formula & symmetry & system & theory & κ$_{lat}$ without phonon-isotope scattering [W/(m·K)] \\
\hline
LiY$_3$Ag$_2$W$_6$O$_{24}$ & P4$_2$/mmc & 300 K & ML-DFT-r2SCAN & 1.16 \\
Ba$_4$PdSn$_3$O$_{12}$ & P4/m & 300 K & ML-r2SCAN+U & 4.2 \\
Cs2GeTe4 & C2/m & at 300 K & ML-r2SCAN+rVV10 & 0.34 \\
EuPb2I3Br3 & Cmce & at 300 K & ML-r2SCAN+rVV10 & 0.52 \\